Surrogate-model predictions

monoclinic Ga2O3, V_{Ga}-Br_{O} associate; estimated DFT-HSE06; complex binding energy (> 0 is attractive) for Br_{O} (q = +1) + V_{Ga} (q = -1) -> (Br_{O}-V_{Ga}) (q = 0): 2.63 eV
4H-SiC, Sn_{C}-Si_{C} associate; ML-predicted DFT-HSE06; complex binding energy (> 0 is attractive) for Si_{C} (q = 0) + Sn_{C} (q = 0) -> (Si_{C}-Sn_{C}) (q = 0): -0.16 eV
Si2N2O (No. 36), Te_{O}-N_{O} associate; estimated DFT-HSE06 (remark: shallow levels aren't counted); (0/1−) level relative to the valence band maximum: 2.37 eV
BN (P63/mmc), Co migration by the interstitial mechanism, hexagonal, charge 0; ML-predicted DFT-HSE06; migration barrier: 0.15 eV
2H-MoS2 (No. 194), K_{i}-P_{S} associate; ML-predicted DFT-HSE06; complex binding energy (> 0 is attractive) for P_{S} (q = -1) + K_{i} (q = +1) -> (P_{S}-K_{i}) (q = 0): 0.54 eV
monoclinic ZrO2 (No. 14), V_{Zr}-C_{Zr} associate; ML-predicted DFT-HSE06 (remark: shallow levels aren't counted); (0/1−) level relative to the valence band maximum: 1.8 eV
rutile TiO2, diffusion of the Zn_{Ti}-V_{Ti} complex, q=-6; ML-DFT-r2SCAN; migration barrier: 1.54 eV
Si-I, Fe_{i}-Ag_{Si} associate; surrogate DFT-HSE06 (remark: shallow levels aren't counted); (1+/0) level relative to the valence band maximum: 0.53 eV
monoclinic HfO2 (P21/c), Fe on Hf's site next to N on O's site; ML-estimated DFT-HSE06 (remark: shallow levels aren't counted); (3+/2+) level relative to the valence band maximum: 1.39 eV
bixbyite In2O3 (Ia-3), Sc on In's site next to Si on In's site; estimated DFT-HSE06 (remark: shallow levels aren't counted); (2+/1+) level relative to the valence band maximum: 0.52 eV
zinc-blende GaAs (No. 216), O_{i}-Ni_{i} associate; ML-DFT-HSE06 (remark: shallow levels aren't counted); (1+/0) level relative to the valence band maximum: 0.19 eV
zircon (ZrSiO4), S_{O}-P_{Si} associate; ML-estimated DFT-HSE06; complex binding energy (> 0 is attractive) for P_{Si} (q = -3) + S_{O} (q = 0) -> (P_{Si}-S_{O}) (q = -3): 0.91 eV
alpha-Al2O3, Mg_{Al}-Fe_{Al} associate; ML-predicted DFT-HSE06 (remark: shallow levels aren't counted); (1−/2−) level relative to the valence band maximum: 4.77 eV
wurtzite GaN, diffusion of the Zr_{Ga}-V_{Ga} complex, q=-2; ML-DFT-HSE06; migration barrier: 2.46 eV
zinc-blende GaP, Be_{i}-S_{P} associate; estimated DFT-HSE06 (remark: shallow levels aren't counted); (3+/1+) level relative to the valence band maximum: 0.56 eV
ordered Hf0.5Zr0.5O2 (No. 7), Ti_{Zr}-C_{O} associate, an ordered alloy; estimated DFT-HSE06 (remark: shallow levels aren't counted); (2−/3−) level relative to the valence band maximum: 4.83 eV
cubic diamond (C), Cu_{i}-S_{C} associate; ML-predicted DFT-HSE06; complex binding energy (> 0 is attractive) for S_{C} (q = +1) + Cu_{i} (q = +1) -> (S_{C}-Cu_{i}) (q = +2): -0.42 eV
bixbyite Sc2O3, diffusion of interstitial hafnium, q=+2; estimated DFT-r2SCAN; migration barrier: 2.2 eV
bixbyite Y2O3, diffusion of the Ti_{Y}-V_{Y} complex, q=-3; surrogate DFT-HSE06; migration barrier: 2.69 eV
zinc-blende ZnSe (F-43m), Cl on Se's site next to interstitial Cr; ML-DFT-HSE06 (remark: shallow levels aren't counted); (3+/2+) level relative to the valence band maximum: 0.06 eV
hafnon (HfSiO4), Sc_{Hf}-P_{O} associate; estimated DFT-HSE06; complex binding energy (> 0 is attractive) for neutral pair from neutral constituents: 2.93 eV
α-quartz GeO2, diffusion of interstitial carbon, q=-2; estimated DFT-HSE06; migration barrier: 1.81 eV
tungstenite (WS2) (No. 194), F_{i}-Ta_{W} associate; surrogate DFT-HSE06; complex binding energy (> 0 is attractive) for neutral pair from neutral constituents: -0.35 eV
cubic CaF2, O_{F}-Al_{Ca} associate; ML-estimated DFT-HSE06 (remark: shallow levels aren't counted); (0/2−) level relative to the valence band maximum: 9.18 eV
zinc-blende AlAs (No. 216), N_{i}-H_{i} associate; ML-estimated DFT-HSE06 (remark: shallow levels aren't counted); (0/2−) level's depth below the conduction band minimum: 0.14 eV
rock-salt MgO, diffusion of interstitial chromium, q=0; surrogate DFT-r2SCAN; migration barrier: 0.54 eV
antiferrodistortive SrTiO3, La_{Ti}-Al_{Ti} associate; estimated DFT-HSE06; complex binding energy (> 0 is attractive) for Fermi energy at mid-gap: -0.01 eV
zinc-blende CdTe, diffusion of the W_{Cd}-V_{Cd} complex, q=-2; surrogate DFT-r2SCAN; migration barrier: 1.65 eV
rhombohedral LaAlO3, S_{O}-Fe_{Al} associate; ML-estimated DFT-HSE06 (remark: shallow levels aren't counted); (0/1−) level relative to the valence band maximum: 3.47 eV
w-AlN, K_{i}-Ca_{Al} associate; surrogate DFT-HSE06; complex binding energy (> 0 is attractive) for Ca_{Al} (q = -1) + K_{i} (q = +1) -> (Ca_{Al}-K_{i}) (q = 0): 0.79 eV
zinc-blende InP (F-43m), Ge on In's site next to Ge on In's site; ML-predicted DFT-HSE06; complex binding energy (> 0 is attractive) for Fermi energy at mid-gap: -0.35 eV
quartz (SiO2) (No. 154), O_{i}-Cu_{Si} associate; ML-estimated DFT-HSE06 (remark: shallow levels aren't counted); (1+/0) level relative to the valence band maximum: 1.21 eV